Machine-learning estimates, not calculations

With ML-HSE06, we obtain for the B_C-Sb_C complex in 4H-SiC [P63mc] a binding energy (positive if they attract) (B_C(-1) + Sb_C(+1) → B_C–Sb_C(0)) of 0.63 eV. With ML-estimated HSE06, we obtain for C occupying one O site in the first coordination shell of interstitial Be in monoclinic HfO2 (remark: shallow levels aren't counted) a transition level for +8/+6 relative to the VBM of 1.58 eV.